Surrogate-model predictions

film of orthorhombic Pb3O4(110) on cubic ZrO2(111) / estimated r²SCAN+rVV10 / W_sep 0.62 J m-2
film of tetragonal Pt2Si(101) on rhombohedral RbHoO2(10-14) / estimated r²SCAN+rVV10 (remark: this method failed a lab check: work of separation) / W_sep 1.05 J m-2
film of hexagonal InN(11-20) on hexagonal MoS2(0001) / estimated r²SCAN+rVV10 / W_sep 0.45 J m-2
Fm-3m YB12(100) on P6/mmm YB2(11-20) / estimated r²SCAN+rVV10 / W_sep 3.59 J m-2
Cu3Au(111) coating on Ti2N(110) (anti-rutile structure) / estimated r²SCAN+rVV10 (remark: this method has passed no lab check, and failed one on pairs that react) / W_sep 3.21 J m-2
AgMg(110) on N-ended Ti3AlN(111) (antiperovskite structure) / estimated r²SCAN+rVV10 (remark: this method has passed no lab check, and failed one on pairs that react) / W_sep 2.21 J m-2
film of cubic HoTe(100) on tetragonal MgGeAs2(001) / estimated r²SCAN+rVV10 (remark: this method failed a lab check: work of separation) / W_sep 1.12 J m-2
I-42m Ag2BaGeS4(100) on Cmcm La3TaO7(110) / estimated r²SCAN+rVV10 / W_sep 0.97 J m-2
Pmmn Ag3Sn(001) on Pmn21 Cu2HgSiS4(110) / estimated r²SCAN+rVV10 (remark: this method failed a lab check: work of separation) / W_sep 0.74 J m-2
film of orthorhombic MoGe2(101) on orthorhombic Pd7Se4(100) / estimated r²SCAN+rVV10 / W_sep 2.65 J m-2
film of cubic Ra(100) on cubic Li2S(110) / estimated r²SCAN+rVV10 (remark: this method failed a lab check: work of separation) / W_sep 0.41 J m-2
film of cubic LaNi2(110) on cubic SrS(100) / estimated r²SCAN+rVV10 (remark: this method failed a lab check: work of separation) / W_sep 0.92 J m-2
film of cubic Nb(110) on hexagonal ThNi2(10-11) / estimated r²SCAN+rVV10 / W_sep 3.33 J m-2
film of hexagonal LaCu2(10-11) on cubic PtIn2(111) / estimated r²SCAN+rVV10 / W_sep 2.03 J m-2
film of cubic PdCu3(100) on tetragonal ZnAl2Te4(100) / estimated r²SCAN+rVV10 (remark: this method failed a lab check: work of separation) / W_sep 1.11 J m-2
Fm-3m Ir(111) on Fm-3m NaCl(100) / estimated r²SCAN+rVV10 (remark: this method failed a lab check: work of separation) / W_sep 0.53 J m-2